# Output of a DFT surrogate for materials that may not exist (not simulated directly)

FeNi (C2/m, no. 12); ML-r2SCAN; plasma frequency 6.59 eV
orthorhombic KNbO3(100) contacted by cubic Ag(100); ML-r2SCAN+rVV10 with HSE06 band edges (remark: this method failed a lab check); ΦBn 0.23 eV
Tb2MnCo6Ge14Pt12 (P4/mmm, no. 123); ML-r2SCAN, quasi-harmonic to first order; r2SCAN-calculated average linear thermal expansivity at T = 300 K 11.7 ×10⁻⁶ K⁻¹
amorphous Ge59Y29La12 oxynitride with 14% N; ML-HSE06 (remark: a learned potential made the glass); predicted Eg including tail states 4.18 eV
Ba2Bi2O7 (Imma, no. 74), F replacing O; ML-HSE06 (remark: further charges may be stable); (+/0) donor level above the valence band 1.37 eV
Sc4Bi2O (I4/mmm, no. 139); ML-r2SCAN+rVV10; predicted E_gap 0.00 eV
HfO2 covered by NbSi3, with 4.5 interfacial O atoms per nm²; ML-r2SCAN (remark: a learned potential made the glass); work per unit area to separate the interface without relaxation 2.94 J m-2
bilayer InS; ML-r2SCAN+rVV10 (remark: this method failed a lab check); interfacial work of separation 0.244 J m-2